Ge (110)/NbCr₂ interface by ML-r2SCAN with HSE06 band edges (remark: this method failed a lab check) => Φ_Bn 0.52 eV
Sr(HSO₃)₂ [P222₁] by ML-r2SCAN+rVV10 (remark: without LO-TO splitting) => top zone-centre optical mode 3064 1/cm
CaAg4Sn12 [Im-3] by ML-r2SCAN => formation energy from the elements -0.01 eV atom⁻¹
Mg₃Al/a-ZrO₂ gate stack by ML-r2SCAN (remark: a learned potential made the glass; this method failed a lab check) => effective work function 3.51 eV
TiSi₂O₆ [P-1], interstitial silicon, at the chemical potential limit most favorable to the defect by ML-r2SCAN+rVV10 with HSE06 band edges (remark: further charges may be stable) => formation energy with the Fermi level at midgap 1.24 eV
HfMo₂ (110) covered by ErMg (110) by ML-r2SCAN+rVV10 (remark: this method failed a lab check) => interfacial work of separation 3.28 J/m^2
CsKRbHg₂Cl₇ [I4/mmm] by ML-r2SCAN+rVV10 => effective mass of holes 0.86 m₀
La₂CdHg₄PdO₈ [P3m1] by ML-HSE06 => electronic contribution to the dielectric constant 4.84